Rough figures, taken from calculations and perturbed at random.

We report the approximate r2SCAN segregation energy E_seg from the AlAs interior for Cd incorporated on Al or Ga sites at the AlAs/GaAs(001) heterojunction interface (1.56×10¹⁴ atoms/cm²) as -0.1 eV.
The short answer is that the approximate r2SCAN segregation energy E_seg from the AlN interior for In in place of Al or Ga at the interface of AlN on GaN(0001) (2.85×10¹⁴ per cm²) is 0.00 eV.
Within approximate r2SCAN, the interfacial segregation energy (Si bulk reference) for Ga in place of Ge or Si at the interface of Si0.75Ge0.25 on Si(110) (1.19×10¹⁴ per cm²) (remark: the alloy is an ordered stand-in) comes to about -0.14 eV.
The approximate r2SCAN number for the interfacial segregation energy (Ge bulk reference) of Ge on (001) Si with Sb substitution for either Ge or Si at the interface (0.84×10¹⁴ atoms/cm²) is -0.1 eV.
For the Si/Si0.75Ge0.25(001) heterostructure with Zn replacing an interfacial Ge or Si atom (0.83×10¹⁴ atoms/cm²) (remark: the alloy is an ordered stand-in), we find the approximate r2SCAN interfacial segregation energy (Si bulk reference) to be -0.18 eV.
Evaluating the segregation energy E_seg from the InP interior for Al incorporated on Ga or In sites at the In0.5Ga0.5As/InP(001) heterojunction interface (0.72×10¹⁴ atoms/cm²) with approximate r2SCAN gives 0.01 eV.
What does approximate HSE06 give for the interfacial segregation energy (Si bulk reference) of Se incorporated on Ge or Si sites at the boundary between the Si0.5Ge0.5 layer and the underlying Si(111) (1.95×10¹⁴ atoms/cm²) (remark: the alloy is an ordered stand-in)? 0.1 eV.
As for Mg incorporated on Al or Ga sites at the AlAs/GaAs(001) heterojunction interface (1.56×10¹⁴ atoms/cm²), the segregation energy E_seg from the AlAs interior with approximate HSE06 comes out at about -0.17 eV.
Evaluating the segregation energy E_seg from the Al0.25Ga0.75N interior for As substituting for N at the Al0.25Ga0.75N/GaN(0001) heterointerface (0.71×10¹⁴ atoms/cm²) with approximate r2SCAN gives -0.3 eV.
The value we adopt for the approximate r2SCAN segregation energy E_seg from the AlN interior of As substituting for N at the AlN/GaN(0001) heterointerface (2.85×10¹⁴ atoms/cm²) is about -1.60 eV.
For B in place of Ga or In at the interface of In0.25Ga0.75As on GaAs(001) (1.56×10¹⁴ per cm²), the approximate r2SCAN segregation energy E_seg from the In0.25Ga0.75As interior is 0.0 eV.
The approximate HSE06 segregation energy E_seg from the AlN interior for C substituting for N at the AlN/GaN(0001) heterointerface (2.85×10¹⁴ atoms/cm²) is -0.87 eV.
The approximate r2SCAN segregation energy E_seg from the Si0.5Ge0.5 interior for S in place of Ge or Si at the interface of Si0.5Ge0.5 on Si(001) (1.69×10¹⁴ per cm²) (remark: the alloy is an ordered stand-in) is about -0.07 eV.
With exchange and correlation described by approximate r2SCAN, the segregation energy E_seg from the AlN interior for S substituting for N at the AlN/GaN(0001) heterointerface (2.85×10¹⁴ atoms/cm²) is about -0.7 eV.
For Al in place of Ga or In at the interface of In0.5Ga0.5As on InP(001) (1.43×10¹⁴ per cm²), the segregation energy E_seg from the InP interior at the approximate r2SCAN level of theory is -0.07 eV.
Evaluating the segregation energy E_seg from the GaAs interior for F as an interstitial at the interface of In0.5Ga0.5P on GaAs(001) (0.78×10¹⁴ per cm²) with approximate r2SCAN gives about -0.28 eV.
We report the approximate r2SCAN segregation energy E_seg from the InP interior for Sn in place of Ga or In at the interface of In0.5Ga0.5As on InP(001) (1.43×10¹⁴ per cm²) as -0.22 eV.
Applied to Sb_Ge or Sb_Si at the Ge/Si0.25Ge0.75(001) heterointerface (1.59×10¹⁴ atoms/cm²) (remark: the alloy is an ordered stand-in), approximate r2SCAN gives the segregation energy E_seg from the Si0.25Ge0.75 interior as 0.1 eV.
